Estimated by a model fitted to DFT

When B2 YAg(110)/tetragonal LaOF(100) is calculated with ML-estimated r2SCAN+rVV10 (remark: this method failed a lab check: work of separation), the W_sep is 1.18 J/m^2. When P21/m HfTe3(001) on P4/mmm MnGa(001) is calculated with ML-estimated r2SCAN+rVV10, the W_sep is 1.82 J/m^2. We ran ML-estimated r2SCAN+rVV10 on cubic Cs₂SnCl₆(110)/rhombohedral LaSb₅O₁₂(101̄4) and found that its W_sep is 0.33 J/m^2. We ran ML-estimated r2SCAN+rVV10 on hexagonal PtSn(101̄0)/tetragonal BiOCl(001) (remark: this method failed a lab check: work of separation) and found that its W_sep is 0.31 J/m^2. When body-centered tetragonal In(001)/hexagonal CdS(101̄0) is calculated with ML-estimated r2SCAN+rVV10 (remark: this method failed a lab check: work of separation), the W_sep is 0.61 J/m^2. We ran ML-estimated r2SCAN+rVV10 on cubic ScPt(110)/cubic BaSnO₃(110) (remark: this method failed a lab check: work of separation) and found that its W_sep is 2.78 J/m^2. When cubic BaNbO₃(100)/cubic MgS(100) is calculated with ML-estimated r2SCAN+rVV10 (remark: this method failed a lab check: work of separation), the W_sep is 0.92 J/m^2. We ran ML-estimated r2SCAN+rVV10 on cubic MgAu(110)/orthorhombic BaTiO₃(010) (remark: this method failed a lab check: work of separation) and found that its W_sep is 1.36 J/m^2. We ran ML-estimated r2SCAN+rVV10 on Ba(110) on W2B(101) (CuAl2 structure) (remark: this method has passed no lab check, and failed one on pairs that react) and found that its W_sep is 2.21 J/m^2. We ran ML-estimated r2SCAN+rVV10 on hexagonal AuSn(101̄1)/orthorhombic Pt₂Ge₃(201) and found that its W_sep is 1.69 J/m^2. We ran ML-estimated r2SCAN+rVV10 on orthorhombic MoP₂(010)/orthorhombic Al₄CO₄(110) (remark: this method failed a lab check: work of separation) and found that its W_sep is 0.92 J/m^2. When tetragonal TiSb₂(112)/zircon-type NbBO₄(100) is calculated with ML-estimated r2SCAN+rVV10 (remark: this method failed a lab check: work of separation), the W_sep is 1.61 J/m^2. When Pm-3m TiTc(110) on Pm-3m LaZn(110) is calculated with ML-estimated r2SCAN+rVV10, the W_sep is 2.96 J/m^2. When tetragonal AlGaAs₂(100) [zincblende (110)]/trigonal Si₃N₄(101̄0) is calculated with ML-estimated r2SCAN+rVV10, the W_sep is 1.81 J/m^2. We ran ML-estimated r2SCAN+rVV10 on rhombohedral RbLuSe₂(101̄4)/rhombohedral RbLuS₂(101̄4) and found that its W_sep is 0.97 J/m^2. We ran ML-estimated r2SCAN+rVV10 on Chevrel-phase Mo₃Te₄(101̄1)/PbFCl-type BaHCl(001) (remark: this method failed a lab check: work of separation) and found that its W_sep is 0.29 J/m^2. We ran ML-estimated r2SCAN+rVV10 on orthorhombic FeAl₃Si₂(110)/monoclinic TiO(001) and found that its W_sep is 2.33 J/m^2. When D03 Fe₃Al(110)/orthorhombic SrNbO₃(100) is calculated with ML-estimated r2SCAN+rVV10, the W_sep is 2.54 J/m^2. We ran ML-estimated r2SCAN+rVV10 on P4mm PbTiO3(100) on Pnma SrSnO3(010) and found that its W_sep is 2.96 J/m^2. When L10 MnPt(110)/tetragonal Cu₂S(100) is calculated with ML-estimated r2SCAN+rVV10 (remark: this method failed a lab check: work of separation), the W_sep is 1.88 J/m^2. When orthorhombic ZnGeN₂(010)/rhombohedral Ga₂O₃(011̄2) is calculated with ML-estimated r2SCAN+rVV10, the W_sep is 3.06 J/m^2. When D0a TaNi₃(001)/cubic TiRu(110) is calculated with ML-estimated r2SCAN+rVV10, the W_sep is 4.76 J/m^2. We ran ML-estimated r2SCAN+rVV10 on fcc Cu(111)/MAX-phase V₂GaC(101̄0) and found that its W_sep is 1.94 J/m^2. When P63/mmc Ti3Al(20-21) on I41/amd HfSiO4(101) is calculated with ML-estimated r2SCAN+rVV10 (remark: this method failed a lab check: work of separation), the W_sep is 2.14 J/m^2. We ran ML-estimated r2SCAN+rVV10 on cubic YP(100)/cubic SrPd₂(100) and found that its W_sep is 1.79 J/m^2. We ran ML-estimated r2SCAN+rVV10 on Fd-3m LuIr2(111) on F-43m CdTe(111)B (remark: this method failed a lab check: work of separation) and found that its W_sep is 2.16 J/m^2. We ran ML-estimated r2SCAN+rVV10 on Pm-3m YbPd(110) on R-3m LiPb(10-11) and found that its W_sep is 1.48 J/m^2. When tetragonal AlInAs₂(001) [zincblende (100)]/cubic AlAs(110) is calculated with ML-estimated r2SCAN+rVV10, the W_sep is 0.83 J/m^2. We ran ML-estimated r2SCAN+rVV10 on K(110) on ZrC(001) (rock salt structure) (remark: this method has passed no lab check, and failed one on pairs that react) and found that its W_sep is 0.59 J/m^2. We ran ML-estimated r2SCAN+rVV10 on tetragonal BaSe₃(001)/cubic Cs₂PtCl₆(100) and found that its W_sep is 0.18 J/m^2. We ran ML-estimated r2SCAN+rVV10 on Im-3m Nb(110) on F-43m ZnSe(111)B (remark: this method failed a lab check: work of separation) and found that its W_sep is 2.36 J/m^2. We ran ML-estimated r2SCAN+rVV10 on P63/mmc Ru(0001) on I4/mmm NbPd3(001) and found that its W_sep is 5.45 J/m^2.